Estimated by a model fitted to DFT

Calculations on Ta on Hf's site next to interstitial Li in monoclinic HfO2 (space group P21/c) with ML-hybrid DFT (HSE06) (remark: shallow levels aren't counted) yield a (0/−) CTL above the VBM of 5.58 eV.

With ML-DFT (r2SCAN), we obtain for tantalum hopping between interstitial positions in 4H-SiC (charge state +4) a migration barrier of 2.06 eV.

Calculations on the F_{i}–N_{O} center in corundum (Al2O3) with ML-estimated hybrid DFT (HSE06) (remark: shallow levels aren't counted) yield a (4+/3+) CTL above the VBM of 0.35 eV.